formula, space group, system, functional, remark, result
CaGa₂(SeO₃)₄, "P1̄, no. 2", -, ML-HSE06, -, predicted Eg 5.8 eV
Mg-terminated MgB₂(0001) covered by Rh(001), -, -, ML-r2SCAN+rVV10, this method failed a lab check, work of interfacial separation per unit area 4.5 J/m2
Y₄Ag₄Pt₂Rh, "C2/m, no. 12", -, ML-r²SCAN, -, plasma frequency 3.4 eV
Y₁₂Ta₂WTcO₂₈, "P2, no. 3", Br_O, ML-r2SCAN with HSE06 band edges, further charges may be stable, charge-state transition level (0/1+) referenced to the VBM 2.1 eV
MoN(112̄0)/HfS₃(001) Schottky contact, -, -, ML-r2SCAN+rVV10 with HSE06 band edges, this method failed a lab check, n-type SBH 0.2 eV
Y5Pd2Ga, C2/c, -, ML-r²SCAN, -, predicted Eg 0.0 eV
NiZn/GaAs(100) interface, -, -, ML-r²SCAN, -, specific interface energy γi 1.0 J/m2
KBaScWO₆, "P4/nmm, no. 129", Wᵢ, ML-DD-RSH-CAM, further charges may be stable, charge-state transition level (0/1+) referenced to the VBM 4.3 eV
Re(0001) on LiAlO2(100) (γ-LiAlO2 structure), -, -, ML-r2SCAN+rVV10, this method failed a lab check, work of interfacial separation per unit area 0.7 J/m2
BL CrPSe₄, -, -, ML-r2SCAN+rVV10, this method failed a lab check, separation work 0.27 J/m2
Ni₃BiTe₄Au₅, "Imm2, no. 44", (100) surface, ML-r2SCAN+rVV10, -, surface energy 0.6 J/m2
MnTaS₅, "Amm2, no. 38", -, ML-r2SCAN+rVV10, -, bulk modulus 38 GPa
monolayer MoSSe (S side down) on VS2, -, -, ML-r2SCAN+rVV10 with HSE06 band edges, this method failed a lab check, n-type SBH 1.1 eV
Sr₃Ga₂P₄, "Pnnm, no. 58", Gaᵢ, ML-r2SCAN+rVV10 with HSE06 band edges, further charges may be stable, charge-state transition level (0/1+) referenced to the VBM 1.2 eV
Mo6Ni6C, P-6, -, ML-r²SCAN, -, bulk modulus 274 GPa
Tc₃O₈, "Pmma, no. 51", "neutral V_O, O-rich limit", ML-r²SCAN, -, formation energy 2.7 eV
Os(0001) on Sr-ended SrSnO3(010) (orthorhombic perovskite structure), -, -, ML-r2SCAN+rVV10 with HSE06 band edges, -, n-type SBH 0.5 eV
WGe₂/GaN(0001) interface, -, -, ML-r2SCAN with HSE06 band edges, this method failed a lab check, n-type SBH 1.2 eV
"SrSiO₃(100)/LaBO₃(100) stack, lattice match 2", -, -, ML-r2SCAN+rVV10 with HSE06 band edges, -, valence-band edge of the film above that of the substrate -0.4 eV
Ra₅Hg₃Sb, "Cmmm, no. 65", -, ML-r2SCAN+rVV10, -, ΔHf -0.6 eV/atom
(B₂O₃)₀.₃₀₈(SiO₂)₀.₆₀₁(Al₂O₃)₀.₀₆₃(P₂O₅)₀.₀₂₈ glass, -, -, ML-r2SCAN with HSE06's shift, a learned potential made the glass; this method failed a lab check, predicted Tauc bandgap Eg 7.8 eV
Ag2CdGeS4, Pmn21, "Ge on Cd's site, in the growth that favours it most", ML-r2SCAN with HSE06 band edges, further charges may be stable, defect formation enthalpy with the Fermi energy at midgap 0.9 eV
Ce₄N₂S₃, "C2/c, no. 15", -, ML-r²SCAN, -, plasma frequency 0.4 eV
Ir(110)/1L-GaS contact, -, -, ML-r2SCAN+rVV10 with HSE06 band edges, this method failed a lab check, n-type SBH 0.9 eV
Y₃Au₂/6H-SiC(0001) interface, -, -, ML-r2SCAN with HSE06 band edges, this method failed a lab check, n-type SBH 1.0 eV
ZrF4, P21/c, Se on F's site, ML-r2SCAN with HSE06 band edges, further charges may be stable, charge-state transition level (0/1+) referenced to the VBM 3.9 eV
YSc₂MgO, "P4/mmm, no. 123", -, ML-r²SCAN, -, plasma frequency 3.0 eV
TlAlAs2, I-42d, at 300 K, ML-r2SCAN+rVV10, -, kL (no isotope scattering) 6 W m⁻¹ K⁻¹
WS₂(0001)/NaMgF₃(001) stack, -, -, ML-r2SCAN+rVV10 with HSE06 band edges, -, valence-band edge of the film above that of the substrate 4.7 eV
La₅AgGa₂, "I4/mcm, no. 140", -, ML-r²SCAN, -, plasma frequency 1.9 eV
ZrPt2B2, P4/mbm, -, ML-r²SCAN, -, bulk modulus 248 GPa
NiIr₂Zn₈, "Immm, no. 71", -, ML-r²SCAN, -, modulus of rigidity 46 GPa